Surrogate-model predictions

With ML-r2SCAN+rVV10, we obtain for a film of Cd(0001) on O-terminated PdCoO<sub>2</sub>(0001) (remark: this method has passed no lab check, and failed one on pairs that react) a work of separation of 2.5 J/m². Calculations on Ta<sub>2</sub>N(0001) [P-31m] on Cu<sub>3</sub>Au(100) [Pm-3m] with ML-r2SCAN+rVV10 yield a work of separation of 4.7 J/m². Calculations on a film of Pd(111) on β-gallia-type Ga<sub>2</sub>O<sub>3</sub>(010) with ML-r2SCAN+rVV10 (remark: this method failed a lab check: a work of adhesion's change between two substrates) yield a work of separation of 1.8 J/m². Calculations on I4/mmm ZrH2(112) on P4/mmm Ca3BN3(110) with ML-r2SCAN+rVV10 (remark: this method failed a lab check: work of separation) yield a work of separation of 1.5 J/m². With ML-r2SCAN+rVV10, we obtain for P6/mmm ScB2(10-11) on Pnma IrSi(101) a work of separation of 3.2 J/m². With ML-r2SCAN+rVV10, we obtain for Sr<sub>3</sub>As<sub>4</sub>(110) [Fdd2] on SrS(100) [Fm-3m] a work of separation of 0.6 J/m². With ML-r2SCAN+rVV10, we obtain for Ti<sub>8</sub>C<sub>5</sub>(01-15) [R-3m] on Ti<sub>2</sub>O(0001) [P-3m1] a work of separation of 4 J/m². With ML-r2SCAN+rVV10, we obtain for Ca(111) [Fm-3m] on Nb<sub>3</sub>Si<sub>2</sub>(100) [P4/mbm] a work of separation of 2 J/m².